Output of a DFT surrogate for known or invented materials (not calculations):

ML-r2SCAN+rVV10 gives monolayer WSSe (Se side down) supported on NiTe2 a unrelaxed work of separation of 0.30 J/m². ML-r2SCAN gives rhombohedral Ca2LuIrO6 [R-3m, no. 166] (remark: without LO-TO splitting) a highest zone-center phonon frequency of 746 cm-1.